1. AuSn in contact with O-terminated diamond (001): ML-DFT-r2SCAN interface energy -1.4 J/m²
2. TaMoN in contact with BP (001): ML-DFT-r2SCAN interface energy 0.4 J/m²
3. YIr₂ in contact with Si (001): ML-DFT-r2SCAN interface energy -0.2 J/m²
4. Au₃Cu in contact with SiGe (001): ML-DFT-r2SCAN interface energy 0.5 J/m²